These calculated values have been blurred a little, so none is exact

compound  symmetry  case  method  remark  result
cuprite Cu2O  -  Mg on Cu's site next to a vacancy of O  approximate HSE06  Mg_Cu–v_O(0) has rearranged away from the named sites  0/-1 level relative to the VBM 1.98 eV
anatase TiO2  I41/amd  Nb occupying one Ti site paired with the Al_Ti substitutional defect at nearest-neighbour distance  approximate HSE06  the host may rearrange around Al_Ti–Nb_Ti(+2)  energy of the +2/+1 transition above the valence band top 0.64 eV
β-Si3N4  -  O on N's site next to interstitial H  approximate HSE06  the host may rearrange around O_N–H_i(0)  transition level above valence band (+2/0) 1.51 eV
wurtzite GaN  -  Mn_Ga-H_i pair  approximate HSE06  -  +1/0 level, VBM-referenced 1.11 eV
2H-WSe2  P63/mmc  Ti substituting for W  approximate HSE06  -  (-1/-2) level measured from the valence band maximum 0.39 eV
2H-MoS2  P63/mmc  fluorine on the sulfur site  approximate HSE06  -  ε(+1/0) above the valence band maximum 0.4 eV
fluorite CaF2  -  nearest-neighbor pair of a fluorine atom at an interstitial site and a calcium vacancy  approximate HSE06  the host may rearrange around v_Ca–F_i(+2); the host may rearrange around v_Ca–F_i(+1)  thermodynamic +2/+1 level above the valence band 0.85 eV
monoclinic HfO2  P21/c  Al substituting for Hf next to Sn in place of one Hf atom  approximate HSE06  -  energy of the -1/-3 transition above the valence band top 4.46 eV
rutile GeO2  P42/mnm  arsenic substituting for germanium next to nitrogen substituting for oxygen  approximate HSE06  As_Ge–N_O(+4) has rearranged away from the named sites; As_Ge–N_O(+4) may not be converged  transition level above valence band (+4/+1) -0.16 eV
hexagonal La2O3  P-3m1  C on La's site  approximate HSE06  C_La(-5) may not be converged; C_La can rearrange into a lower defect; the host may rearrange around C_La(-5); the host may rearrange around C_La(-4)  ε(-4/-5) referenced to the valence band edge 4.26 eV
crystalline InGaZnO4, with Ga and Zn ordered in rows  -  nearest-neighbour configuration of a single Mg atom replacing Zn and O at an interstitial site  approximate HSE06  -  thermodynamic charge transition level (0/-2) from the valence band 3.16 eV
Hf0.5Zr0.5O2 in hafnia's polar orthorhombic form, with Hf and Zr in alternate (001) planes  -  first-neighbour pair formed by the W-on-Hf substitution and the F_O substitutional defect  approximate HSE06  some electrons of F_O–W_Hf(-2) may be the host's own; some electrons of F_O–W_Hf(-5) may be the host's own; F_O–W_Hf(-5) may not be converged  location of ε(-2/-5) above the valence band edge 5.44 eV
rock-salt MgO  -  F atom occupying an O site next to F on the O site  approximate HSE06  -  energy of the +2/0 transition above the valence band top 6.27 eV
wurtzite ZnO  P63mc  nearest-neighbour configuration of Ag occupying one Zn site and a vacancy on the Zn sublattice  approximate HSE06  -  thermodynamic charge transition level (0/-1) from the valence band 0.62 eV
monoclinic ZrO2  -  substitutional Mg on the Zr sublattice  approximate HSE06  the host may rearrange around Mg_Zr(+1)  ε(+1/0) referenced to the valence band edge 0.71 eV
alpha-Al2O3  -  substitutional Cl on the O site in the first coordination shell of the C-on-Al substitution  approximate HSE06  C_Al–Cl_O(-3) has rearranged away from the named sites; C_Al–Cl_O(-4) can rearrange into a lower defect; C_Al–Cl_O(-4) has rearranged away from the named sites; C_Al–Cl_O(-4) may not be converged; C_Al–Cl_O can rearrange into a lower defect  thermodynamic -3/-4 level above the valence band 6.48 eV
w-AlN  -  Ca on Al's site next to Ca on Al's site  approximate HSE06  -  +2/+1 thermodynamic level (from VBM) 0.05 eV
c-Si  -  Te_Si-V_Si pair  approximate HSE06  -  thermodynamic charge transition level (-1/-2) from the valence band 0.83 eV
cubic Y2O3  Ia-3  Al at an Y site paired with a Ge_Y substitution  approximate HSE06  the host may rearrange around Al_Y–Ge_Y(+3)  E(+3/+2) − E_VBM 0.51 eV
β-SiC  -  O on C's site next to interstitial H  approximate HSE06  -  ε(+3/+1) referenced to the valence band edge 0.71 eV
α-quartz SiO2  -  V_Si-H_i pair  approximate HSE06  v_Si–H_i(-3) may not be converged  transition level for -2/-3 relative to the VBM 4.4 eV
zinc-blende GaP  F-43m  Zn_Ga-V_Ga pair  approximate HSE06  Zn_Ga–v_Ga can rearrange into a lower defect  -3/-4 level, VBM-referenced 1.62 eV
SiGe, ordered as zinc blende (the real alloy is random)  -  B on Ge's site next to a vacancy of Si  approximate HSE06  -  position of the 0/-1 level above the VBM 0.72 eV
zinc-blende GaAs  -  Be on Ga's site next to Cu on Ga's site  approximate HSE06  -  -1/-2 charge-state transition energy above the VBM 0.27 eV